Formula  Symmetry  System  Functional  Remark  Result
CaScInTe3  P-1  calculated at 300 K  ML-r2SCAN+rVV10  -  median phonon scattering time for heat-carrying modes 6 ps
K3NiPd3O8  C2/m  -  ML-hybrid DFT (HSE06)  -  below-bandgap Fresnel reflectance 0.14
Ba6Y2Te3O18  R-3m  (10-14) facet  ML-DFT (r2SCAN)  -  predicted band gap energy at the crystal face 2.5 eV
MgAu2GeS4  P-3  -  ML-DFT (r2SCAN)  -  ωLO,max 412 cm⁻¹
SnTeSeN2O8F6  Cm  -  ML-rev-vdW-DF2  -  volumetric mass density 3.5 g cm⁻³
Sc3BiO7  Cmcm  calculated at 300 K  ML-DFT (r2SCAN)  -  κL at 100 nm grain size 2.2 W/mK
Mn2(SO4)3  R-3  calculated at 300 K  ML-r2SCAN+U  -  median mean free path of heat-carrying phonons 17 nm
Pt2BGe  I4/mcm  -  ML-DFT (r2SCAN)  -  magnetic moment per atom 0.00 Bohr magnetons per atom
La2AuSi  Cmcm  -  ML-DFT (r2SCAN)  probably metallic, and in good metals electrons carry most of the heat  minimum lattice thermal conductivity 0.43 W/mK
RbSiO2F  P21/m  -  ML-r2SCAN with spin–orbit coupling  -  Eg (r2SCAN+SOC) 5.6 eV
CaCdHf2O6  Pmc21  -  ML-r2SCAN+U shifted to the HSE06 gap  -  zero-frequency electronic birefringence Δn(0) 0.013
ScTa2C2  P3m1  -  ML-DFT (r2SCAN)  -  atomic volume 13 Å^3/atom